Rough figures, taken from calculations and perturbed at random

alpha-Al2O3 (R-3c), Mg at a site normally held by Al paired with an interstitial H atom at nearest-neighbour distance / approximate HSE06 / location of ε(0/-2) above the valence band edge: 5.87 eV